Estimates, from a fitted model

# ML-estimated fundamental gap [eV]
P2H8C6Cl8O5: 3.93
ordered Ca0.5Ba0.5F2: 10.63
CeP0.03Sb0.97S3: 1.40
Rb0.08K0.92B5PbO9: 3.13
NbAg3Te2S2: 1.71
Cs1.8Rb0.2SiSe4: 2.31
Ag2In2S6Si: 2.41
In0.38Al1.62HgSe4: 2.24
Cu3Se4Br: 1.42
HgSe0.17S0.83: 0.98
GeS0.6O1.4: 4.24
Al0.89In0.11N: 4.88
Sm3NbO7: 3.84
Na2Zn3O4: 3.19
Co0.7P0.3In0.3S0.7: 0.47
Ba2RuS4: 0.73